A machine-learned model estimated all of the following values to approximate the stated functional; they are not calculations or measurements. Some random noise has been added.

In ML-estimated HSE, the binding energy (positive if they attract) (between neutral defects) associated with the Hfᵢ-Tiᵢ associate in aluminum nitride is 0.4 eV.
Checked the ML-estimated r²SCAN dopant segregation energy (best interface site relative to the semiconductor interior, negative if the interface is preferred) for an interstitial S atom at the SiGe(100) face beneath a layer of Al₀.₉Mg₀.₁O₁.₄₅ (remark: an idealized interface; a learned potential made the glass) and got about -2.19 eV.
The ML-estimated r²SCAN+rVV10 functional places the impurity-modified work of separation for Mo₂C(111) covered first with 5.1e14 N atoms per square centimetre and then with NiAl(110) (remark: this method has passed no lab check, and failed one on pairs that react) at 2.4 J m⁻².
This section concerns the vacancy-tin pair (V_Si–Sn_Si) in zincblende Si0.5Ge0.5 (No. 216, an ordered alloy), whose association energy (positive if bound) for neutral defects in ML-estimated HSE is 0.4 eV.
We report the ML-estimated r²SCAN segregation energy (dopant energy at the best interface site minus that inside the semiconductor) for the Cr interstitial at an interface site in the V₃Ge/Si(100) stack (remark: an idealized interface) as about -1.98 eV.
Going by ML-estimated HSE, the pairing energy for neutral pair from neutral constituents (positive if bound) for the Ti<sub>i</sub>–Zn<sub>i</sub> center in zinc-blende GaAs should be 0.53 eV.
ML-estimated HSE binding energy for the Mo vacancy and one W atom in place of a host Mo atom in adjacent positions in the MoSe₂ monolayer lattice (remark: all defects neutral): about 0.7 eV.
The ML-estimated r²SCAN+rVV10 result for the work of separation (relaxed separated slabs minus the joined interface, per unit area, with the impurity on its preferred side) of a film of Pd(111) on baddeleyite-type ZrO₂(111) with H at a coverage of 1/3 ML at the interface (remark: this method failed a lab check: a work of adhesion's change between two substrates) is 0.93 J m⁻².
The Eb (> 0 is attractive) for neutral defects that ML-estimated HSE assigns to P on Se's site next to interstitial S in zinc-blende ZnSe (F-43m) is 1.44 eV.
The predicted interstitial trapping energy for the defect in silicon-I made by adding vanadium at an interstitial site to a vacancy decorated with one N on adjacent substitutional sites (remark: all defects neutral), using ML-estimated HSE, is 3.2 eV.
The ML-estimated r²SCAN result for the impurity-modified work of separation of TiN(001) deposited over 10.4 atoms of F per square nanometre on WB(112) (remark: not checked against measurements) is 0.20 J m⁻².
The predicted Eb for neutral defects (positive means attraction) for substitutional Au on the In site complexed with an interstitial Zn atom in CuAu-I ordered In0.5Ga0.5As (P-4m2, no. 115, alloy in an ordered configuration), using ML-estimated HSE, is 1.33 eV.
Next is MoSe₂ monolayer with Ba substituting for Mo sitting right next to Cl substituting for Se (remark: all defects neutral), where ML-estimated HSE puts the binding energy at about 2.06 eV.
Within the ML-estimated HSE approximation, the stepwise interstitial binding energy for diamond cubic Si (Fd-3m) containing the Ti_i defect attached to a vacant site bordered by one As in substitutional positions (remark: all defects neutral) takes the value about 3.05 eV.
The short answer is that the ML-estimated HSE binding energy Eb for neutral defects (energy released on pairing) for the Co_In-Crᵢ associate in zinc-blende InP is 1.46 eV.
With ML-estimated r²SCAN+rVV10, the relaxed adhesion energy (work per area to split the interface, minimized over which surface keeps the impurity) for Hf-terminated SrHfO₃(101) covered first with O at 0.89 monolayer coverage and then with Mo(110) (remark: this method failed a lab check: a work of adhesion's change between two substrates) is 1.49 J m⁻².
The pairing energy for neutral defects (energy cost of separating the pair) obtained with ML-estimated HSE for Zr_i–Te_O in rutile germania is -0.9 eV.
